| formula | symmetry | theory | formation energy [eV per atom] |
|---|---|---|---|
| BaV2Sb2 | Pmm2 | ML-DFT-r2SCAN | -0.57 |
| CsRb2Ho(PO4)2 | P21/c | ML-DFT-r2SCAN | -2.82 |
| Sc2MgO3 | No. 164 | ML-DFT-r2SCAN | -3.08 |
| CaTm3Bi2N2 | P3m1 | ML-DFT-r2SCAN | -1.35 |